# ML estimates (not calculations)

crystal; method; remark; electron barrier height [eV]
ZrSe2 monolayer in contact with Zn(10-10); ML-r2SCAN+rVV10 with HSE06 band edges; this method failed a lab check; 0.26
GeSe monolayer in contact with Ni(100); ML-r2SCAN+rVV10 with HSE06 band edges; this method failed a lab check; 0.80
ZrSe2 monolayer in contact with Sb(01-12); ML-r2SCAN+rVV10 with HSE06 band edges; this method failed a lab check; 0.23
PtSe2 monolayer in contact with NiAl(110); ML-r2SCAN+rVV10 with HSE06 band edges; this method failed a lab check; 1.02